Machine-learning estimates, not calculations

Compound, Method, Remark, Separation work [J/m^2]
IrO2 (110) [P42/mnm]/AlSb (110) [F-43m] interface, surrogate r²SCAN+rVV10, this method failed a lab check: work of separation, 2.19
Ti3AlN (100) [Pm-3m]/V3B2 (100) [P4/mbm] interface, surrogate r²SCAN+rVV10, -, 4.53
TlF (100) [Pbcm]/BeS (110) [F-43m] interface, surrogate r²SCAN+rVV10, -, 0.24
Nb (110) [Im-3m]/GeS (100) [Pnma] interface, surrogate r²SCAN+rVV10, this method failed a lab check: work of separation, 2.96